Surrogate-model predictions

[estimated r2SCAN+rVV10] P21/m TaSe3(10-2) on Cmcm Zr3AlN(021): work of separation = 2.5 J/m²
[estimated r2SCAN+rVV10] β-Mo2N(101)/cubic CsPbBr3(110) interface (remark: this method failed a lab check: work of separation): work of separation = 1.4 J/m²